# Learned estimates of DFT results for known or invented materials

With ML-r2SCAN, we obtain for C2Mg3ReRh9 [P-3m1, #164] a rms Fermi velocity of 3.20 ×10⁵ m/s.
With ML-r2SCAN, we obtain for Ba3Mg7Sn4 [C2/m, #12] a rms Fermi velocity of 3.59 ×10⁵ m/s.
With ML-r2SCAN, we obtain for MgV4GaC2 [P-6m2] a rms Fermi velocity of 2.57 ×10⁵ m/s.
With ML-r2SCAN, we obtain for Ga7La2ScY [Pm, #6] a rms Fermi velocity of 3.75 ×10⁵ m/s.
Calculations on Y4Mg3In [R-3m] with ML-r2SCAN yield a rms Fermi velocity of 3.09 ×10⁵ m/s.
Calculations on Au4Mg3Zn7 [C2/m, #12] with ML-r2SCAN yield a rms Fermi velocity of 9.7 ×10⁵ m/s.
Calculations on Sc3Co8Au [P3m1] with ML-r2SCAN yield a rms Fermi velocity of 2.23 ×10⁵ m/s.
Calculations on Ca9Co16Ga8La3 [Pc, #7] with ML-r2SCAN yield a rms Fermi velocity of 2.04 ×10⁵ m/s.
With ML-r2SCAN, we obtain for Ga5Sn [C2/m, #12] a rms Fermi velocity of 13.0 ×10⁵ m/s.
Calculations on AgAuSe4 [Cm, #8] with ML-r2SCAN+rVV10 yield a rms Fermi velocity of 2.60 ×10⁵ m/s.
With ML-r2SCAN, we obtain for B2La3RhSn3 [C2/m, #12] a rms Fermi velocity of 3.54 ×10⁵ m/s.
With ML-r2SCAN, we obtain for LaRuPdGe2 [Cmce] a rms Fermi velocity of 4.15 ×10⁵ m/s.
With ML-r2SCAN, we obtain for AgBTa4 [P4/mcc, #124] a rms Fermi velocity of 3.38 ×10⁵ m/s.
Calculations on Cu4SbSn3Sr2 [Pnnn, #48] with ML-r2SCAN yield a rms Fermi velocity of 6.44 ×10⁵ m/s.
Calculations on La5Al5Te4Rh [Pm] with ML-r2SCAN yield a rms Fermi velocity of 2.98 ×10⁵ m/s.
Calculations on Al2CaMg2Zn2 [R-3m, #166] with ML-r2SCAN yield a rms Fermi velocity of 8.1 ×10⁵ m/s.
With ML-r2SCAN, we obtain for Ge3Ir4OY2 [Pmm2, #25] a rms Fermi velocity of 4.30 ×10⁵ m/s.
Calculations on Co5Ni6Ta [Cmmm, #65] with ML-r2SCAN yield a rms Fermi velocity of 2.99 ×10⁵ m/s.
Calculations on AlGa7MoNb7Pt7Sn [P4/mmm, #123] with ML-r2SCAN yield a rms Fermi velocity of 4.19 ×10⁵ m/s.
Calculations on Al3La2Pd [P63/mmc, #194] with ML-r2SCAN yield a rms Fermi velocity of 4.26 ×10⁵ m/s.
With ML-r2SCAN, we obtain for Sr2LaNi9 [R-3m] a rms Fermi velocity of 2.48 ×10⁵ m/s.
Calculations on Au2BaLa [P4/mmm, #123] with ML-r2SCAN yield a rms Fermi velocity of 5.57 ×10⁵ m/s.
Calculations on Co2Ni14PtTi3 [C2/m, #12] with ML-r2SCAN yield a rms Fermi velocity of 1.96 ×10⁵ m/s.
Calculations on Zn5FeNi3Pd3 [P3m1] with ML-r2SCAN yield a rms Fermi velocity of 4.59 ×10⁵ m/s.